- Cs2PBr5 (I4mm): ML-r2SCAN + spin-orbit coupling hole-band spin splitting 0.87 meV